These calculated values have been blurred a little, so none is exact

{"formula": "alpha-alumina", "case": "complex of a substitutional C impurity at the O site and a substitutional C impurity at the O site (CO–CO)", "xc": "approximate HSE06 hybrid DFT", "remark": "a level of C_O–C_O may be missing", "binding energy of the complex (C_O′ + C_O^{×} → (C_O-C_O)′, positive means attraction) [eV]": 2.62}
{"formula": "InGaZnO4", "sg": "P2/m", "case": "interstitial O, an ordered alloy", "xc": "approximate HSE06 hybrid DFT", "(0/2-) CTL above the VBM [eV]": 2.79}
{"formula": "3C-silicon carbide", "case": "complex of a Si vacancy and a substitutional N impurity at the C site (VSi–NC)", "xc": "approximate HSE06 hybrid DFT", "remark": "v_Si can rearrange into a lower defect", "binding energy of the complex (N_C^{•} + V_Si′ → (N_C-V_Si)^{×}, positive means attraction) [eV]": 1.83}
{"formula": "m-hafnium oxide", "case": "complex of a substitutional Sr impurity at the Hf site and a substitutional C impurity at the O site (SrHf–CO)", "xc": "approximate HSE06 hybrid DFT", "remark": "the host may rearrange around C_O–Sr_Hf(+1)", "(2+/1+) CTL above the VBM [eV]": 3.34}
{"formula": "gallium nitride", "case": "substitutional F impurity at the N site (FN)", "xc": "approximate HSE06 hybrid DFT", "(2+/0) CTL below the CBM [eV]": 0.07}
{"formula": "beta-gallium oxide", "case": "complex of a substitutional Si impurity at the Ga site and a substitutional C impurity at the O site (SiGa–CO)", "xc": "approximate HSE06 hybrid DFT", "binding energy of the complex (C_O′′ + Si_Ga^{•} → (C_O-Si_Ga)′, positive means attraction) [eV]": 0.95}
{"formula": "monoclinic HZO", "sg": "Pc", "case": "complex of a substitutional Sc impurity at the Hf site and a substitutional C impurity at the O site (ScHf–CO), modeled as an ordered alloy", "xc": "approximate HSE06 hybrid DFT", "binding energy of the complex (C_O^{••} + Sc_Hf′ → (C_O-Sc_Hf)^{•}, positive means attraction) [eV]": 0.54}
{"formula": "aluminum nitride", "case": "complex of a substitutional Zr impurity at the Al site and a substitutional Hf impurity at the Al site (ZrAl–HfAl)", "xc": "approximate HSE06 hybrid DFT", "binding energy of the complex (Hf_Al^{•} + Zr_Al^{•} → (Hf_Al-Zr_Al)^{••}, positive means attraction) [eV]": -0.41}
{"formula": "zircon-type hafnium silicate", "case": "La_i migration, +3 charge state", "xc": "approximate r2SCAN meta-GGA", "E_mig along [0 0 1] [eV]": 1.79}
{"formula": "rutile germanium dioxide", "sg": "P42/mnm", "case": "complex of a Ge vacancy and a substitutional As impurity at the Ge site (VGe–AsGe)", "xc": "approximate HSE06 hybrid DFT", "remark": "As_Ge–v_Ge(+1) can rearrange into a lower defect; the host may rearrange around As_Ge–v_Ge(+1); the host may rearrange around As_Ge–v_Ge(0); As_Ge–v_Ge can rearrange into a lower defect", "(1+/0) CTL below the CBM [eV]": 2.72}
{"formula": "zinc oxide", "case": "complex of a substitutional Si impurity at the Zn site and a substitutional Ga impurity at the Zn site (SiZn–GaZn)", "xc": "approximate HSE06 hybrid DFT", "binding energy of the complex (neutral pair from neutral constituents, positive means attraction) [eV]": -1.65}
{"formula": "h-boron nitride", "sg": "P63/mmc", "case": "complex of a B vacancy and a substitutional C impurity at the N site (VB–CN)", "xc": "approximate HSE06 hybrid DFT", "remark": "C_N–v_B(+2) can rearrange into a lower defect; C_N–v_B can rearrange into a lower defect; v_B can rearrange into a lower defect", "binding energy of the complex (C_N^{•} + V_B^{×} + h⁺ → (C_N-V_B)^{••}, positive means attraction) [eV]": 7.4}
{"formula": "c-indium oxide", "case": "complex of an O vacancy and a substitutional F impurity at the O site (VO–FO)", "xc": "approximate HSE06 hybrid DFT", "(3+/2+) CTL above the VBM [eV]": 2.29}
{"formula": "rhombohedral lanthanum aluminate", "case": "La vacancy (VLa)", "xc": "approximate HSE06 hybrid DFT", "(1+/0) CTL above the VBM [eV]": 0.34}
{"formula": "beta-silicon nitride", "case": "complex of a Si antisite on the N site and a substitutional C impurity at the N site (SiN–CN)", "xc": "approximate HSE06 hybrid DFT", "(0/2-) CTL above the VBM [eV]": 4.16}
{"formula": "α-quartz silica", "case": "complex of the K interstitial and a substitutional C impurity at the Si site (K_i–C_Si)", "xc": "approximate HSE06 hybrid DFT", "binding energy of the complex (C_Si^{•} + K_i^{•} → (C_Si-K_i)^{••}, positive means attraction) [eV]": -0.05}
{"formula": "monoclinic zirconia", "case": "complex of a substitutional Sc impurity at the Zr site and a substitutional La impurity at the Zr site (ScZr–LaZr)", "xc": "approximate HSE06 hybrid DFT", "binding energy of the complex (La_Zr′ + Sc_Zr′ → (La_Zr-Sc_Zr)′′, positive means attraction) [eV]": -0.24}
{"formula": "rutile titanium dioxide", "case": "vacancy-assisted diffusion of substitutional Cl on O sites, +3 charge state", "xc": "approximate HSE06 hybrid DFT", "migration barrier in all three dimensions [eV]": 2.62}
{"formula": "zinc-blende boron arsenide", "case": "Ta_i migration, +1 charge state", "xc": "approximate r2SCAN meta-GGA", "migration barrier in all three dimensions [eV]": 3.05}
{"formula": "magnesium oxide", "case": "Pd_i migration, neutral", "xc": "approximate r2SCAN meta-GGA", "migration barrier in all three dimensions [eV]": 0.51}
{"formula": "tetragonal SrTiO3", "sg": "I4/mcm", "case": "Na on Sr's site next to a vacancy of Sr", "xc": "approximate HSE06 hybrid DFT", "remark": "sensitive to the host's soft mode; the perfect host can distort, which the reference lacks; the host may rearrange around Na_Sr–v_Sr(0); the host may rearrange around v_Sr(0)", "binding energy of the complex (Fermi level at the host's own trapped hole's level, positive means attraction) [eV]": 0.66}
{"formula": "WC-type tantalum nitride", "case": "vacancy-assisted diffusion of substitutional In on Ta sites", "xc": "approximate r2SCAN meta-GGA", "migration barrier in the (0 0 1) plane [eV]": 3.89}
{"formula": "zinc-blende ZnS", "case": "N_i migration, +1 charge state, unpaired electrons: 2", "xc": "approximate HSE06 hybrid DFT", "remark": "If the spin changes on the way, to 0 unpaired electrons, the barrier in r2SCAN could be as low as 1.32 eV; If the spin changes on the way, to 0 unpaired electrons, the barrier in HSE06 could be as low as 1.35 eV; In r2SCAN, in the smaller cell, this record's own spin lies at only 1.59 eV at the highest saddle of the path with 0 unpaired electrons", "migration barrier in all three dimensions [eV]": 1.93}
{"formula": "cubic Y2O3", "sg": "Ia-3", "case": "F on O's site next to Si on Y's site", "xc": "approximate HSE06 hybrid DFT", "(2+/0) CTL below the CBM [eV]": 1.06}
{"formula": "silicon", "case": "complex of a substitutional Ga impurity and a substitutional Al impurity (GaSi–AlSi)", "xc": "approximate HSE06 hybrid DFT", "(0/1-) CTL above the VBM [eV]": 0.63}
{"formula": "ordered zinc-blende SiGe", "case": "Sb_i migration, -1 charge state", "xc": "approximate r2SCAN meta-GGA", "migration barrier in the (1 -1 -1) plane [eV]": 0.65}
{"formula": "WS2", "sg": "P63/mmc", "case": "Al migration by the interstitial mechanism, bulk 2H, charge +1", "xc": "approximate HSE06 hybrid DFT", "remark": "r2SCAN's barrier changed by -0.12 eV from the smaller supercell to the larger, so it may not be converged in the cell's size", "migration barrier in the (0 0 1) plane [eV]": 1.49}
{"formula": "hexagonal lanthanum oxide", "case": "Mg_i migration, +2 charge state", "xc": "approximate HSE06 hybrid DFT", "remark": "The lowest form's or the saddle's largest moves, in the smaller cell and then in HSE06, add up to over 0.8 Å, so HSE06's value is less sure", "migration barrier in the (0 0 1) plane [eV]": 0.53}
{"formula": "zinc-blende GaAs", "sg": "F-43m", "case": "Ga on As's site next to Mg on Ga's site", "xc": "approximate HSE06 hybrid DFT", "(1-/2-) CTL above the VBM [eV]": 1.61}
{"formula": "gallium phosphide", "case": "Mg_i migration, +2 charge state", "xc": "approximate r2SCAN meta-GGA", "migration barrier in all three dimensions [eV]": 1.22}